Calculated results with some random noise added

crystal, space group, case, theory, remark, result
rutile SnO2, -, nitrogen substituting for oxygen next to an antimony atom occupying a tin site, approximate HSE06, N_O–Sb_Sn(+6) may not be converged; the host may rearrange around N_O–Sb_Sn(+6); N_O(+5) can rearrange into a lower defect; N_O(+5) may not be converged; the host may rearrange around N_O(+5), binding energy of the complex formed via N_O(+5) + Sb_Sn(+1) → N_O–Sb_Sn(+6) -1 eV
B1 MgO, -, first-neighbour pair formed by Sc occupying one Mg site and the Sc-on-Mg substitution, approximate HSE06, -, energy of the +1/0 transition below the conduction band bottom 0.57 eV
cubic BN, -, C atom occupying a N site next to the N vacancy, approximate HSE06, C_N–v_N can rearrange into a lower defect; v_N can rearrange into a lower defect, binding energy of the pair in charge state 0 0.81 eV
hafnon (HfSiO4), -, nearest-neighbor pair of Ti replacing a Hf atom and a Si atom occupying a Hf site, approximate HSE06, Si_Hf–Ti_Hf(-4) may not be converged, position of the -3/-4 level above the VBM 6.52 eV
m-HfO2, -, empty O lattice site adjacent to Nb at a site normally held by Hf, approximate HSE06, -, transition level above valence band (+2/+1) 3.48 eV
4H-SiC, -, complex of an interstitial H atom and a vacant Si site at nearest-neighbour separation, approximate HSE06, v_Si–H_i can rearrange into a lower defect; v_Si can rearrange into a lower defect, binding energy (positive if they attract) (Fermi level at mid-gap) 4.25 eV
fluorite CaF2, -, vacancy of Ca next to interstitial F, approximate HSE06, the host may rearrange around v_Ca–F_i(+2); the host may rearrange around v_Ca–F_i(+1), +2/+1 thermodynamic level below the CBM 9.04 eV
wurtzite GaN, -, substitutional Al on the Ga site in the first coordination shell of a vacant Ga site, approximate HSE06, -, +1/0 level below the conduction band minimum 2.54 eV
Cu2O, Pn-3m, Mg replacing a Cu atom next to a Mg atom occupying a Cu site, approximate HSE06, -, complex binding energy for total charge +2 -0.06 eV
bixbyite In2O3, -, N substituting for O, approximate HSE06, N_O(+5) may not be converged, thermodynamic charge transition level (+5/+4) from the valence band 0.01 eV
A-La2O3, -, complex of Ge in place of one La atom and a Zr_La substitution, approximate HSE06, Ge_La–Zr_La(0) has rearranged away from the named sites; the host may rearrange around Ge_La–Zr_La(0); a level of Zr_La(0) may be missing, neutral-state association energy 2.42 eV
wurtzite AlN, P63mc, interstitial H atom directly beside substitutional Zn on the Al site, approximate HSE06, -, binding energy in the neutral charge state 3.93 eV